# A fitted model's guesses for real and hypothetical materials (not calculations)

When a cubic Ti2C (100) contact on cubic ZnSe (110) is calculated with ML-r²SCAN+rVV10 with HSE06 band edges (remark: this method failed a lab check), the electron barrier is 0.5 eV.
When a cubic CoAl (110) contact on orthorhombic YF3 (010) is calculated with ML-r²SCAN+rVV10 with HSE06 band edges (remark: this method failed a lab check), the electron barrier is 3.6 eV.
We ran ML-r²SCAN+rVV10 with HSE06 band edges on a monoclinic Ni3Sn4 (001) contact on orthorhombic Rb2P3 (011) (remark: this method failed a lab check) and found that its electron barrier is 0.9 eV.
When a bcc K (100) contact on cubic BaSnO3 (110) is calculated with ML-r²SCAN+rVV10 with HSE06 band edges (remark: this method failed a lab check), the electron barrier is -0.6 eV.
When a MAX-phase Ti2AlN (0001) contact on hexagonal ZnS (10-10) [4H polytype] is calculated with ML-r²SCAN+rVV10 with HSE06 band edges (remark: this method failed a lab check), the electron barrier is 1.0 eV.
We ran ML-r²SCAN+rVV10 with HSE06 band edges on a C15 YNi2 (111) contact on chalcopyrite CaGeN2 (110) (remark: this method failed a lab check) and found that its electron barrier is 1.8 eV.
We ran ML-r²SCAN+rVV10 with HSE06 band edges on P42/mnm V8N(100) on P-3m1 BaMg2Bi2(10-11), fit 4 (remark: this method failed a lab check) and found that its electron barrier is 0.1 eV.
When a cubic HfRu (110) contact on trigonal CaMg2Sb2 (10-11) is calculated with ML-r²SCAN+rVV10 with HSE06 band edges (remark: this method failed a lab check), the electron barrier is 0.3 eV.
We ran ML-r²SCAN+rVV10 with HSE06 band edges on a trigonal Ti2O (01-11) contact on α-Bi2Ti4O11 (100) (remark: this method failed a lab check) and found that its electron barrier is 0.4 eV.
When a tetragonal FePd (100) contact on orthorhombic BaSiN2 (010) is calculated with ML-r²SCAN+rVV10 with HSE06 band edges (remark: this method failed a lab check), the electron barrier is 2.9 eV.
When a hexagonal Hf2S (0001) contact on 4H SiC (11-20), fit 2 is calculated with ML-r²SCAN+rVV10 with HSE06 band edges (remark: this method failed a lab check), the electron barrier is 1.4 eV.
When a 1T'-MoTe2 (001) contact on monoclinic SrNb2O6 (010) is calculated with ML-r²SCAN+rVV10 with HSE06 band edges (remark: this method failed a lab check), the electron barrier is 1.6 eV.
When Pa-3 PdAs2(110) on Cmcm Gd3NbO7(010) is calculated with ML-r²SCAN+rVV10 with HSE06 band edges (remark: this method failed a lab check; 4f levels left out), the electron barrier is 1.8 eV.
We ran ML-r²SCAN+rVV10 with HSE06 band edges on an orthorhombic Hf3AlN (001) contact on orthorhombic Ca2Sn (100) (remark: this method failed a lab check) and found that its electron barrier is 0.1 eV.
When a monoclinic ZrTe3 (001) contact on cubic ZnGa2O4 (100) is calculated with ML-r²SCAN+rVV10 with HSE06 band edges (remark: this method failed a lab check), the electron barrier is 0.5 eV.
When Fm-3m Ir(111) on I4/mmm Sr4As2O(001) is calculated with ML-r²SCAN+rVV10 with HSE06 band edges (remark: this method failed a lab check), the electron barrier is 0.4 eV.